Estimates, from a fitted model

For each compound: ML-estimated volume per atom [Å³ per atom]; ML-estimated Young's modulus [GPa]; ML-estimated thermal conductivity k [W/(m K)]; ML-estimated enthalpy of formation [eV/atom]
Lu5Bi2O12 (space group C2/m, No. 12): 13.31 188 2.0 -2.94
SrPr2CuO5: 14.18 153 2.3 -2.95
Li4Ba3Ge2P6: 22.5 73 2.5 -0.88
Cs2Cd3Se4: 31.8 29.3 0.65 -1.00
AgTi2(PO4)3 (silver titanium phosphate): 12.73 141 2.6 -2.61
ZrLiEuO4: 12.51 158 3.9 -3.37
Tb2TiMn2O7: 12.35 172 2.2 -3.17
Ho2Zn6Si3: 17.41 150 14 -0.42